Predictions of a model fitted to DFT for materials that may not exist

Calculations on Sr2OW in P4/nmm with ML-r2SCAN+rVV10 (remark: without LO-TO splitting) yield a highest zone-center phonon frequency of 451 cm-1. With ML-PBEsol+U, we obtain for KB2N3O2 in P-3m1 (remark: without LO-TO splitting) a highest zone-center phonon frequency of 1635 cm-1.